Machine-learning estimates, not calculations

According to ML-estimated HSE06, Mo substituting for C directly beside the Ge_Si substitutional defect in 4H-SiC (remark: shallow levels aren't counted) has a (+1/0) level measured from the valence band maximum of 2.13 eV.
According to ML-predicted HSE06, the Zr_Al-Na_i pair in wurtzite AlN in P63mc has a fixed-charge binding energy for Zr_Al(0) + Na_i(+1) → Zr_Al–Na_i(+1) of 0.37 eV.
At the ML-r2SCAN level, the As_O–V_O complex carrying total charge +3 in polar orthorhombic HfO2 shows a migration barrier of 1.84 eV.
At the surrogate HSE06 level, the As_O substitutional defect directly beside the Fe_Al substitutional defect in sapphire (Al2O3) shows a binding energy of the pair in charge state +5 of 0.48 eV.
At the estimated HSE06 level, a complex of one Cr atom in an interstitial position and one Ga atom in an interstitial position at nearest-neighbour separation in β-Ga2O3 in C2/m shows a binding energy for E_F pinned at the host's own trapped hole's level of -2.48 eV.
At the surrogate HSE06 level, the B_Hf-V_O pair in Hf0.5Zr0.5O2 in hafnia's polar orthorhombic form, with Hf and Zr in alternate (001) planes shows a binding energy with pair and constituents neutral of 3.82 eV.